Machine-learning estimates, not calculations

Within ML-predicted HSE06, the Be_Al-Ni_i complex in corundum (Al2O3) (remark: shallow levels aren't counted) is found to have a ε(+2/+1) referenced to the valence band edge of 1.24 eV.
B on Hf's site next to interstitial N in monoclinic HfO2 (P21/c) was studied in ML-HSE06 (remark: shallow levels aren't counted), where its transition level above valence band (+2/+1) equals 1.67 eV.